# Neural-network predictions for real and hypothetical materials (not simulated directly)

At the ML-DFT-r2SCAN level, the (101) surface of Na$_2$NiMn$_2$O$_6$ (C2/m, No. 12) shows an ionization potential (IP) of 4.75 eV.
At the ML-r2SCAN+rVV10 level, the (001) surface of Cu$_2$Hg$_3$Bi$_4$I$_8$Br$_4$ (C2/c, No. 15) shows an ionization potential (IP) of 5.84 eV.
According to ML-DFT-r2SCAN, the (100) surface of Th$_4$Zr$_2$S$_3$O$_9$ (Pmma, No. 51) has an ionization potential (IP) of 5.55 eV.
According to ML-DFT-r2SCAN, the (102) surface of ordered In$_{0.75}$Al$_{0.25}$P (I$\bar{4}$2m, No. 121) has an ionization potential (IP) of 5.62 eV.
According to ML-DFT-r2SCAN, the (110) surface of SrGaSbO5 (C2/c) has an ionization potential (IP) of 6.29 eV.
At the ML-r2SCAN+rVV10 level, the (110) surface of Sn2PtO4 (Pbam) shows an ionization potential (IP) of 4.60 eV.
At the ML-r2SCAN+rVV10 level, the (0001) surface of CaTiO$_3$ (calcium titanate) (R$\bar{3}$, No. 148) shows an ionization potential (IP) of 4.06 eV.
At the ML-DFT-r2SCAN level, the (010) surface of Cs$_2$Cu$_2$SnO$_4$ (C2/c, No. 15) shows an ionization potential (IP) of 3.04 eV.